Compound; Method; Remark; Hole barrier from the first layer into the second [eV]
PbZr0.25Sn0.75O3/La0.5Bi0.5ScO3 on Ca0.5Pb0.5SnO3(001); an ML model of a dielectric-dependent hybrid + spin-orbit coupling; this method failed a lab check; -0.1
β-(AlxGa1−x)2O3 (x = 0.625)/β-In2O3 heterostructure, coherently strained to (−201)-oriented β-Al1.25In0.25Ga0.5O3; an ML model of a dielectric-dependent hybrid + spin-orbit coupling; this method failed a lab check; -1.0
lead titanate/LaAlxSc1−xO3 (x = 0.5) heterostructure, coherently strained to (001)-oriented KNbO3; an ML model of a dielectric-dependent hybrid + spin-orbit coupling; this method failed a lab check; 1.1
β-(AlxIn1−x)2O3 (x = 0.75)/β-Ga2O3 heterostructure, coherently strained to (010)-oriented β-AlGaO3; an ML model of a dielectric-dependent hybrid + spin-orbit coupling; this method failed a lab check; -0.2
SrZrxGe1−xO3 (x = 0.25)/Na0.5Ag0.5Nb0.25Sb0.75O3 heterostructure, coherently strained to (001)-oriented Ba0.5Pb0.5TiO3; an ML model of a dielectric-dependent hybrid + spin-orbit coupling; this method failed a lab check; -0.3
SrxCa1−xTiO3 (x = 0.5)/strontium stannate heterostructure, coherently strained to (001)-oriented SrTiO3; an ML model of a dielectric-dependent hybrid + spin-orbit coupling; this method failed a lab check; 1.0
KTaxNb1−xO3 (x = 0.5)/BaxPb1−xHfO3 (x = 0.5) heterostructure, coherently strained to (001)-oriented Ba0.5Pb0.5TiO3; an ML model of a dielectric-dependent hybrid + spin-orbit coupling; this method failed a lab check; -0.7
KxAg1−xNbO3 (x = 0.5)/LaxBi1−xScO3 (x = 0.5) heterostructure, coherently strained to (001)-oriented LaInO3; an ML model of a dielectric-dependent hybrid + spin-orbit coupling; this method failed a lab check; -0.2
BaxPb1−xSnO3 (x = 0.5)/strontium hafnate heterostructure, coherently strained to (001)-oriented Ba0.5Pb0.5ZrO3; an ML model of a dielectric-dependent hybrid + spin-orbit coupling; this method failed a lab check; 0.4
KxAg1−xNbO3 (x = 0.5)/lead metastannate heterostructure, coherently strained to (001)-oriented AgNbO3; an ML model of a dielectric-dependent hybrid + spin-orbit coupling; this method failed a lab check; -0.1
bismuth scandate/lead zirconate heterostructure, coherently strained to (001)-oriented La0.5Bi0.5In0.5Y0.5O3; an ML model of a dielectric-dependent hybrid + spin-orbit coupling; this method failed a lab check; -0.1
LaAlxSc1−xO3 (x = 0.75)/BaxSr1−xTiO3 (x = 0.5) heterostructure, coherently strained to (001)-oriented LSAT; an ML model of a dielectric-dependent hybrid + spin-orbit coupling; this method failed a lab check; -0.3
LaAlxGa1−xO3 (x = 0.5)/strontium stannate heterostructure, coherently strained to (001)-oriented SrTiO3; an ML model of a dielectric-dependent hybrid + spin-orbit coupling; this method failed a lab check; 0.7
K0.5Na0.5NbO3/SrHf0.25Ti0.75O3 on KTa0.25Sb0.75O3(001); an ML model of a dielectric-dependent hybrid + spin-orbit coupling; this method failed a lab check; 0.0
β-LuInxGa1−xO3 (x = 0.25)/β-AlGaO3 heterostructure, coherently strained to (001)-oriented β-Al0.5Ga1.5O3; an ML model of a dielectric-dependent hybrid + spin-orbit coupling; this method failed a lab check; 0.5
SrSnO3/Ba0.5Pb0.5Hf0.75Ti0.25O3 on KTa0.5Nb0.5O3(001); an ML model of a dielectric-dependent hybrid + spin-orbit coupling; this method failed a lab check; -1.4
SrZrxHf1−xO3 (x = 0.5)/KTaxNb1−xO3 (x = 0.5) heterostructure, coherently strained to (001)-oriented KNbO3; an ML model of a dielectric-dependent hybrid + spin-orbit coupling; this method failed a lab check; -0.3
β-(AlxGa1−x)2O3 (x = 0.375)/β-(AlxIn1−x)2O3 (x = 0.75) heterostructure, coherently strained to (001)-oriented β-Al0.75In0.25GaO3; an ML model of a dielectric-dependent hybrid + spin-orbit coupling; this method failed a lab check; 0.2
β-AlxIn1−xGaO3 (x = 0.5)/β-AlGaO3 heterostructure, coherently strained to (−201)-oriented β-Al0.25In0.5Ga1.25O3; an ML model of a dielectric-dependent hybrid + spin-orbit coupling; this method failed a lab check; 0.4
KTaxNb1−xO3 (x = 0.5)/lead zirconate heterostructure, coherently strained to (001)-oriented SrZrO3; an ML model of a dielectric-dependent hybrid + spin-orbit coupling; this method failed a lab check; -0.6
BaxSr1−xTiO3 (x = 0.5)/strontium hafnate heterostructure, coherently strained to (001)-oriented KTa0.5Sb0.5O3; an ML model of a dielectric-dependent hybrid + spin-orbit coupling; this method failed a lab check; 0.8
BaHfxGe1−xO3 (x = 0.75)/Sr0.5Pb0.5Zr0.5Ge0.5O3 heterostructure, coherently strained to (001)-oriented BaSnO3; an ML model of a dielectric-dependent hybrid + spin-orbit coupling; this method failed a lab check; -1.0
β-Ga2O3/β-Al1.5Ga0.5O3 on β-Ga2O3(−201); an ML model of a dielectric-dependent hybrid + spin-orbit coupling; this method failed a lab check; 0.4
potassium niobate/KxNa1−xSbO3 (x = 0.5) heterostructure, coherently strained to (001)-oriented LSAT; an ML model of a dielectric-dependent hybrid + spin-orbit coupling; this method failed a lab check; 0.7